Machine-learning estimates, not calculations

{"compound": "PbWO4 (101)/Ta (110) interface", "method": "estimated r²SCAN+rVV10", "remark": "this method failed a lab check: a work of adhesion's change between two substrates", "ideal work of separation [J/m2]": 1.15}
{"compound": "CuSe2 (101) grown on TiPtSn (110)", "method": "estimated r²SCAN+rVV10", "remark": "this method failed a lab check: work of separation", "ideal work of separation [J/m2]": 2.1}
{"compound": "Hf3AlN (001) grown on SiC (100) (F-43m)", "method": "estimated r²SCAN+rVV10", "remark": "this method failed a lab check: work of separation", "ideal work of separation [J/m2]": 4.99}
{"compound": "Ni3Se2 (10-11) grown on NbSi2 (0001)", "method": "estimated r²SCAN+rVV10", "ideal work of separation [J/m2]": 2.5}
{"compound": "ScB12 (110) grown on Tm2O3 (110)", "method": "estimated r²SCAN+rVV10", "remark": "this method failed a lab check: work of separation", "ideal work of separation [J/m2]": 2.92}
{"compound": "HfRu (100) grown on BaHCl (001)", "method": "estimated r²SCAN+rVV10", "remark": "this method failed a lab check: work of separation", "ideal work of separation [J/m2]": 1.06}
{"compound": "Ag (111) grown on NiTe2 (0001)", "method": "estimated r²SCAN+rVV10", "ideal work of separation [J/m2]": 1.19}
{"compound": "Pm-3m TiRe(110) on P6322 Ni3N(10-11)", "method": "estimated r²SCAN+rVV10", "ideal work of separation [J/m2]": 4.85}
{"compound": "I4/mmm Pt2Si(112) on Fm-3m VN(100)", "method": "estimated r²SCAN+rVV10", "ideal work of separation [J/m2]": 1.6}
{"compound": "NaMgF3 (101) grown on CaO (100)", "method": "estimated r²SCAN+rVV10", "ideal work of separation [J/m2]": 0.76}
{"compound": "tungsten carbide-structured TaN (10−10)/V (110) interface", "method": "estimated r²SCAN+rVV10", "remark": "this method has passed no lab check, and failed one on pairs that react", "ideal work of separation [J/m2]": 4.52}
{"compound": "Sr (0001) grown on Ti5Si3 (0001)", "method": "estimated r²SCAN+rVV10", "ideal work of separation [J/m2]": 2.02}